Estimated by a model fitted to DFT

tetragonal Hf2Si(101) covered by hexagonal Zr(0001) was studied in estimated r2SCAN+rVV10, where its work of separation equals 3.53 J m⁻².
trigonal Tm2O2S(0001) covered by orthorhombic Ru5Si3(010) was studied in estimated r2SCAN+rVV10 (remark: this method failed a lab check: work of separation), where its work of separation equals 1.7 J m⁻².